ML-r2SCAN meta-GGA predicts that Sn₃SiO₅ (C2) (at a temperature of 300 K) has a κL (isotopically pure) of 1.21 W m-1 K-1.